Formula, Space group, Case, Theory, Remark, Result
Mg30CdZnO32, P4/mmm, "Mg on Zn's site, in the growth that favours it most", ML-r2SCAN with HSE06 band edges, further charges may be stable, formation energy with the Fermi level at midgap -0.2 eV
Dy5Pb3Si (11-20) surface, P63/mcm, -, ML-r2SCAN, -, work function φ 4.0 eV
Cd3O2(BO3), Pnma, -, ML-r2SCAN+U, -, effective mass of holes 3 m_e
Cd(0001) on KBr(001) (rock salt structure), -, -, ML-r2SCAN+rVV10 with HSE06 band edges, -, electron Schottky barrier 2.4 eV
C8H5ClN4, P21/c, -, ML-r2SCAN+rVV10, -, electron band mass 6 m_e
I-42d AgAlS2 (101) grown on P63/mmc MoTe2 (0001), -, -, ML-r2SCAN+rVV10, this method failed a lab check, ideal work of separation 0.3 J m-2
NaMgZn2InS5, P21/m, -, ML-r2SCAN, -, electron band mass 0.3 m_e
SnMoO3, R3m, -, ML-r2SCAN, -, ρ(300 K) 33 μΩ cm
MgScBO4 (1-21) surface, P-1, from the bulk band edges, ML-HSE06, -, ionization energy 7.8 eV
amorphous Sn15In9Te6S70, -, -, ML-r2SCAN+rVV10, a learned potential made the glass, formation energy E_f -0.2 eV/atom
K2PbSeS, P21/m, -, ML-r2SCAN+rVV10, -, electron band mass 0.4 m_e
BaSrAl2O5, Fddd, point defect Pt_Al, "an ML model of the study of a defect (r2SCAN, against HSE06's band edges)", further charges may be stable, defect formation energy at mid-gap under the most favorable growth conditions 1.7 eV
CaNiOS, P4/nmm, -, ML-r2SCAN, without LO-TO splitting, maximum zone-center phonon frequency (no LO-TO splitting) 514 cm⁻¹
La3ZnAlS7, P63, point defect Si_Al, ML-r2SCAN with HSE06 band edges, further charges may be stable, charge-state transition level (+1/0) referenced to the VBM 2.7 eV
ZrO2 with a Re3Lu overlayer, -, -, ML-r2SCAN, a learned potential made the glass, work of adhesion Wad for rigid separation 3.7 J m-2
SrWO4 (strontium tungstate), P4/nbm, "point defect La_Sr, defect formation energy minimized over growth conditions", ML-r2SCAN with HSE06 band edges, further charges may be stable, formation energy with the Fermi level at midgap -1.2 eV
amorphous P61Hf20B19, -, -, ML-r2SCAN, a learned potential made the glass; the modulus is about 15% above a fully relaxed glass's, elastic modulus 99 GPa
Ba3Nd3Cu3Si3Te5S10, P21/c, -, ML-r2SCAN, -, formation enthalpy -1.4 eV/atom
Pmmm KAuO2 (001) on top of Fddd Ag2SeO4 (001), -, -, ML-r2SCAN+rVV10 with HSE06 band edges, -, VBO (KAuO2 relative to Ag2SeO4) 1.1 eV
Ta2O5, C2/c, (100) surface, ML-r2SCAN, -, ionization energy 7.7 eV
Mg10Si3S14F4, Pnnm, -, ML-r2SCAN, -, K0 68 GPa
HfNi2Si2, I4/mmm, "neutral point defect V_Si, Si-rich limit", ML-r2SCAN, -, defect formation energy 2.8 eV
interface of AlAs1−xPx (x = 0.125) with AlAs1−xSbx (x = 0.0625) on In0.25Al0.75P(001), -, -, ML-HSE06+SOC, this method failed a lab check, CBO (AlAs0.9375Sb0.0625 relative to AlAs0.875P0.125) 0.0 eV
LiBeB, R-3m, -, ML-r2SCAN, -, Drude plasma energy ħΩ_p 5.0 eV